Estimates, from a fitted model

For each compound: ML-estimated static dielectric constant; ML-estimated incompressibility [gigapascals]; ML-estimated Debye temperature Θ_D [K]
K2Mn2Te3O12 | 11.1 92 367
SrZrSi3O9 [P-6c2] | 7.9 115 555
Ca2BaWSnO8 | 24.0 119 412
NaMgH2N3O7 | 5.2 26.7 347
Ta3S2NO11 | 19.0 70 334
EuCoO3 | 19.8 177 441
SrScBO4 | 13.1 116 517
CsKPdBr2Cl3 | 6.6 12.0 136
Ba2HoNbCe0.0162Pr0.0018O6.036 | 39.7 147 437
RbBr0.1I0.9 [Pm-3m] | 5.3 12.1 119
Cs2BaV4O12 | 10.7 38.2 270
Zr3Bi4S12 | 48.7 38.9 214
As0.8P0.2 | 18.3 35.6 242
BaTa4O11 [P6322] | 40.6 168 301
ZnPbO3 | 17.7 155 313
Si4.008P2.336N0.584 | 14.3 69 512
Ba3V2ZnO9 | 17.9 93 355
NdYO3 | 21.9 149 445
FePrS3 | 22.5 77 301
Ba0.01Eu0.99O [Fm-3m] | 30.7 110 346
ZrCl4O16 | 7.3 22.0 281
TiP2H2O6 [P-3m1] | 10.6 24.8 378
MgP4Br10O6 | 4.53 12.3 164
BaTa4P4O21 | 21.0 67 412
TiAlNbO6 | 25.6 194 705
Al0.82In0.18O [P63mc] | 10.3 112 492
Ta2Nb2Cd5O15 | 40.5 154 398
SrHf0.65Ti0.35O3 | 52 158 484
Sr2TiSi2SnO10 | 15.0 112 494
GaPSe4 [P-42c] | 9.0 24.3 194
Ba2Sm2Ga2WO11 | 19.6 117 378
Nd3CoO6 | 17.5 142 392